Machine-learning estimates, not calculations

Pm-3m LiTl(111) on P6/mmm YSi2(10-10)
functional: ML-r²SCAN+rVV10
interfacial work of separation: 1.21 J m-2

CuAu (001) (P4/mmm)/Sb$_{2}$S$_{3}$ (100) (Pnma) interface
functional: ML-r²SCAN+rVV10
remark: this method failed a lab check: work of separation
interfacial work of separation: 1.57 J m-2